- Pd2As/6H-SiC(0001) metal-semiconductor junction: ML-DFT-r2SCAN interface energy 1.04 J m⁻²